Surrogate-model predictions

W2C(101) on Cr3Si(110) was studied in ML-estimated r2SCAN+rVV10, where its work of interfacial separation equals 5.6 J/m2.
Within ML-estimated r2SCAN+rVV10, R-3c Ni3C(10-14) on P-6m2 LiPd(10-11) is found to have a work of interfacial separation of 3 J/m2.
Within ML-estimated r2SCAN+rVV10, LaTe(100) on Ti2GaN(10-11) is found to have a work of interfacial separation of 1.4 J/m2.
Within ML-estimated r2SCAN+rVV10, I41/amd TiO2(101) on Fd-3m ZnGa2O4(111) is found to have a work of interfacial separation of 1.4 J/m2.
Within ML-estimated r2SCAN+rVV10, TaRu(101) on LaCuOS(001) (remark: this method failed a lab check: work of separation) is found to have a work of interfacial separation of 2.4 J/m2.
Within ML-estimated r2SCAN+rVV10, K2PdCl4(201) on Ge4As2Te7(0001) is found to have a work of interfacial separation of 0.2 J/m2.
TiC(100) on LaPt2(110) was studied in ML-estimated r2SCAN+rVV10, where its work of interfacial separation equals 2.7 J/m2.
Within ML-estimated r2SCAN+rVV10, ZrH2(101) on CaI2(0001) (remark: this method failed a lab check: work of separation) is found to have a work of interfacial separation of 0.2 J/m2.
Within ML-estimated r2SCAN+rVV10, VB(010) on CaTi2O4(021) is found to have a work of interfacial separation of 4 J/m2.
Fm-3m Ag(110) on I41md TaP(101) was studied in ML-estimated r2SCAN+rVV10, where its work of interfacial separation equals 2 J/m2.
P-6m2 WN(10-10) on F-43m BAs(111)B was studied in ML-estimated r2SCAN+rVV10 (remark: this method failed a lab check: work of separation), where its work of interfacial separation equals 1.1 J/m2.
P63/mmc Ru(10-10) on P-6m2 MoP(10-11) was studied in ML-estimated r2SCAN+rVV10, where its work of interfacial separation equals 5.3 J/m2.